Q: What does ML-r2SCAN+rVV10 give for tetragonal Li3NbS4 (space group I41/amd, no. 141)?
A: The electron band mass is 0.95 m_e.